Surrogate-model predictions

When Li on the Ge site paired with Mg on the Ge site in rutile germanium dioxide is calculated with surrogate hybrid DFT (HSE06), the binding energy (positive if bound) for neutral defects is 1.83 eV.
When C on the S site paired with C on the S site in 2H-tungsten disulfide [#194] is calculated with ML-hybrid DFT (HSE06), the binding energy (positive if bound) for neutral defects is 1.37 eV.